Surrogate-model predictions

[estimated HSE06] monoclinic HfO2, N-on-O substitution in the first coordination shell of an interstitial Fe atom: binding energy (positive if they attract) (N_O(0) + Fe_i(+3) → N_O–Fe_i(+3)) = 1.43 eV
[ML-estimated HSE06] 4H-SiC, one Cu atom in place of a host Si atom immediately neighbouring an interstitial O atom (remark: shallow levels aren't counted): E(0/-1) − E_VBM = 0.72 eV
[ML-estimated HSE06] monoclinic ZrO2 (P21/c), nearest-neighbour pair of one O atom in an interstitial position and the K interstitial (remark: shallow levels aren't counted): ε(+1/-1) referenced to the valence band edge = 2.17 eV